Learned estimates of DFT results for known or invented materials

ML-r2SCAN+rVV10 run on amorphous silicon aluminum oxynitride (Al/(Si+Al) = 0.27, N/(N+O) = 0.4) (remark: a learned potential made the glass) finished: modulus of elasticity = 154 GPa
ML-r2SCAN+rVV10 run on a-Ti0.52La0.36Pb0.07Bi0.05O1.72 (remark: a learned potential made the glass) finished: modulus of elasticity = 89 GPa
ML-r2SCAN+rVV10 run on a-Ta0.91Y0.09O2.41 (remark: a learned potential made the glass) finished: modulus of elasticity = 92 GPa
ML-r2SCAN+rVV10 run on amorphous aluminum titanium oxynitride (Ti/(Al+Ti) = 0.34, N/(N+O) = 0.55) (remark: a learned potential made the glass) finished: modulus of elasticity = 179 GPa
ML-r2SCAN+rVV10 run on amorphous Ag10Te71Se19 (remark: a learned potential made the glass) finished: modulus of elasticity = 23.2 GPa
ML-r2SCAN+rVV10 run on a-Se0.47Ge0.27Sb0.26 (remark: a learned potential made the glass) finished: modulus of elasticity = 25.5 GPa
ML-r2SCAN+rVV10 run on amorphous Ti61Nb33Ta6 oxide (remark: a learned potential made the glass) finished: modulus of elasticity = 101 GPa
ML-r2SCAN+rVV10 run on a-Si0.45W0.39B0.16O2.31 (remark: a learned potential made the glass) finished: modulus of elasticity = 41.0 GPa